Estimates, from a fitted model

Columns: ML-estimated formation enthalpy [eV atom⁻¹]; ML-estimated heat conductivity [W/(m K)]; ML-estimated Debye temperature θ_D [K]; ML-estimated bulk modulus K [GPa]
Sr2H11WN7 = -0.47, 1.7, 341, 35
ScBr = -1.45, 2.3, 248, 34
RhH2 = 0.00, 33, 434, 160
Ti0.24Ta3.76C2.68 = -0.71, 25, 467, 290
MnGeBi2Te4S2 = -0.32, 0.67, 173, 37
GaCa3Te4Br = -1.48, 0.77, 193, 30
Pca21 SeSCl2 = -0.28, 1.1, 141, 9
Sn2FeBa4SO12 = -2.49, 2.0, 362, 110
Ca1.365Ba1.365Al0.18N2 = -0.89, 1.3, 272, 58
CeO = -3.16, 15, 386, 130
I41/acd Mn7SiSe12 = -0.69, 1.4, 235, 52
Cd0.8Ba0.2Cl2 = -1.65, 0.71, 183, 26
Al2CaH8 = -0.22, 5.0, 532, 30
FI = -0.87, 1.2, 138, 12
TiO7Br2 = -0.77, 1.8, 300, 30
FeMnS2 = -0.76, 3.4, 290, 62